Approximate values: calculated results with some random noise added.

The approximate r2SCAN meta-GGA binding energy (positive if they attract) (Lu_Hf(-1) + Cu_i(+2) → Lu_Hf–Cu_i(+1)) for the Cu_i-Lu_Hf complex in monoclinic HfO2 is about 0.89 eV.
At the approximate r²SCAN (VASP, on a learned potential's structure, cutoff ev: 450, mesh ang: 32, semicore: True) level, the segregation energy per defect for a Σ9(114) grain boundary in Mo, second form, with its roomy atom taken out and its tight atom taken out is -3.22 eV.
For the migration barrier (in all three dimensions) of Mn interstitial migration in cubic S1 Zn1 (F-43m, zinc-blende, charge state +2, unpaired electrons: 5), approximate HSE06 hybrid DFT yields 0.57 eV.
For the segregation energy (from the interior of GaN) for Sn substituting for Ga or In at the In0.25Ga0.75N/GaN(0001) interface (sheet concentration of 2.85×10¹⁴ atoms/cm²), the approximate r2SCAN meta-GGA value is -0.27 eV.
Approximate r2SCAN meta-GGA predicts the unrelaxed work of separation for the crystalline Nb3Pb/a-Al2O3 interface, with 2 interfacial O atoms per nm² (remark: a learned potential made the glass) to be 1.67 J/m².
The value we adopt for the approximate HSE06 hybrid DFT valence band offset (Si0.5Ge0.5 less Si) of the interface of Si0.5Ge0.5 grown on (110) silicon (remark: the alloy is an ordered stand-in) is about 0.5 eV.
For Va_Al-mediated Zn_Al diffusion in rhombohedral Al2 O3 (R-3c, corundum, charge state -4) (remark: The guest and the vacancy have formal charges of one sign, so they may repel, and be kept together only by the definition), the migration barrier (along [1 2 -1]) at the approximate r2SCAN meta-GGA level of theory is 2.7 eV.
Q: What is the approximate r²SCAN with HSE06 band edges electron barrier for AlGaAs2(110) contacted by AuSn (remark: this method failed its lab check)? A: 1.2 eV.
The approximate r2SCAN meta-GGA prediction for the migration barrier (in all three dimensions) of Mo interstitial migration in cubic C1 Si1 (F-43m, 3C, charge state 0) is 2.12 eV.
The value we adopt for the approximate HSE06 hybrid DFT valence band offset (In0.5Al0.5As less InP) of the In0.5Al0.5As-on-InP(001) heterointerface is 0.32 eV.
Estimated electron barrier from the lower sheet into the upper for a BiOCl/HfSe3 van der Waals heterostructure (approximate r²SCAN+rVV10 with HSE06 band edges): about -0.3 eV.
The entry for the P dopant occupying Si site 2 in plane 2 of an amorphous Zr0.50Si0.50 contact to Si (1 Zr and 4 Si nearest neighbors, sample 2) records the approximate r²SCAN (VASP, unrelaxed) segregation energy from the bulk as -0.72 eV.
If approximate r²SCAN+rVV10 is used for the Pt(100)/HfS2 monolayer junction (remark: the sheet didn't stay whole), the resulting unrelaxed work of separation is 2.31 J/m².
